Approximate values: calculated results with some random noise added.

With the approximate HSE06 hybrid DFT functional, the binding energy of the complex (positive means attraction) for neutral defects for Be on Ga's site next to Be on Ga's site in zinc-blende GaAs (F-43m) works out to about 0.0 eV.
Based on approximate HSE06 hybrid DFT, the binding energy of the complex (positive means attraction) for neutral defects for a tin atom occupying a hafnium lattice site next to a niobium atom occupying a hafnium lattice site in baddeleyite-type HfO₂ is estimated at about -0.2 eV.
For a hydrogen interstitial defect next to a zirconium atom occupying a hafnium lattice site in HfO₂ (Pca2₁, #29), the approximate HSE06 hybrid DFT binding energy of the complex (positive means attraction) for neutral defects is 0.12 eV.
The table lists the approximate HSE06 hybrid DFT binding energy of the complex (positive means attraction) for neutral defects for a hafnium atom occupying an yttrium lattice site next to a hafnium atom occupying an yttrium lattice site in C-type O₃Y₂ as 0.85 eV.
In the approximate HSE06 hybrid DFT description of platinum at a substitutional site next to carbon at a substitutional site in diamond cubic Si, the binding energy of the complex (positive means attraction) for neutral defects is 0.7 eV.
Modelling a titanium atom occupying a zirconium lattice site next to a scandium atom occupying a zirconium lattice site in baddeleyite (O₂Zr) with approximate HSE06 hybrid DFT, one finds that the binding energy of the complex (positive means attraction) for neutral defects is about 0.4 eV.
If approximate HSE06 hybrid DFT is used for a lithium atom occupying a beryllium lattice site next to a lithium atom occupying a beryllium lattice site in wurtzite BeO, the resulting binding energy of the complex (positive means attraction) for neutral defects is about 0.27 eV.
In approximate HSE06 hybrid DFT, the binding energy of the complex (positive means attraction) for neutral defects associated with a silicon atom occupying a hafnium lattice site next to a lanthanum atom occupying a hafnium lattice site in baddeleyite-type HfO₂ is 0.81 eV.
With approximate HSE06 hybrid DFT, the binding energy of the complex (positive means attraction) for neutral defects for a phosphorus atom occupying a carbon lattice site next to a germanium atom occupying a silicon lattice site in 4H-CSi (P6₃mc, #186) is -0.4 eV.
For antisite phosphorus on the indium sublattice next to a beryllium atom occupying an indium lattice site in cubic InP (F4̄3m, #216), approximate HSE06 hybrid DFT gives the binding energy of the complex (positive means attraction) for neutral defects as 2.08 eV.
With exchange and correlation described by approximate HSE06 hybrid DFT, the binding energy of the complex (positive means attraction) for neutral defects for a chlorine atom occupying a sulfur lattice site next to an aluminum atom occupying a zinc lattice site in zinc-blende SZn (F4̄3m, #216) (remark: the host may rearrange around Al_Zn–Cl_S(0)) is about 0.80 eV.
Here the binding energy of the complex (positive means attraction) for neutral defects for a hydrogen interstitial defect next to a tellurium atom occupying an arsenic lattice site in CuAu-type In₀.₅Ga₀.₅As (an ordered alloy) (remark: the host may rearrange around Te_As–H_i(0)) is given by approximate HSE06 hybrid DFT as 0.33 eV.
The value we adopt for the approximate HSE06 hybrid DFT binding energy of the complex (positive means attraction) for neutral defects of a hafnium-site vacancy next to a zirconium atom occupying a hafnium lattice site in m-HfO₂ (remark: the host may rearrange around Zr_Hf–v_Hf(0); the host may rearrange around v_Hf(0)) is -0.13 eV.
Here the binding energy of the complex (positive means attraction) for neutral defects for an yttrium atom occupying a titanium lattice site next to an yttrium atom occupying a titanium lattice site in anatase (O₂Ti) is given by approximate HSE06 hybrid DFT as about -0.12 eV.
The approximate HSE06 hybrid DFT data give the binding energy of the complex (positive means attraction) for neutral defects for the vacancy next to the vacancy in diamond (C) as about 4.0 eV.
Result for Ga on Si's site next to P on Si's site in diamond cubic Si (Fd-3m), approximate HSE06 hybrid DFT level, binding energy of the complex (positive means attraction) for neutral defects: about 1.91 eV.
Approximate HSE06 hybrid DFT predicts the binding energy of the complex (positive means attraction) for neutral defects for Hf on Zr's site next to Si on Zr's site in monoclinic ZrO2 (P21/c) to be 0.31 eV.
